Neural-network predictions for materials that may not exist

Task: estimate the ML-r²SCAN result for SnP2O4 (P21/c) (at 300 K).
Answer: lattice thermal conductivity κL for 100 nm grains 0.84 W/(m K)

Q: What does ML-r2SCAN+rVV10 give for Mn3B3As4Se11 (Cm) (at T = 300 K)?
A: The lattice thermal conductivity κL for 100 nm grains is 1.40 W/(m K).

Q: What does ML-r²SCAN give for disilver sulfate (C2/c) (at T = 300 K)?
A: The lattice thermal conductivity κL for 100 nm grains is 0.80 W/(m K).

Task: estimate the ML-r²SCAN result for Na6(SeO4)2ClF (Fm-3m) (at T = 300 K).
Answer: lattice thermal conductivity κL for 100 nm grains 1.40 W/(m K)

Q: What does ML-r2SCAN+rVV10 give for ordered Ba0.25Ca0.75S (P63/mmc) (at T = 300 K)?
A: The lattice thermal conductivity κL for 100 nm grains is 3.79 W/(m K).

Q: What does ML-r²SCAN give for Ba3GdNbO8 (Pm) (at T = 300 K)?
A: The lattice thermal conductivity κL for 100 nm grains is 1.15 W/(m K).

Task: estimate the ML-r2SCAN+U result for Mg2ScAsO6 (R3) (at 300 K).
Answer: lattice thermal conductivity κL for 100 nm grains 7.5 W/(m K)

Task: estimate the ML-r²SCAN result for Pb2RuNbO6 (P-4m2) (at T = 300 K).
Answer: lattice thermal conductivity κL for 100 nm grains 1.93 W/(m K)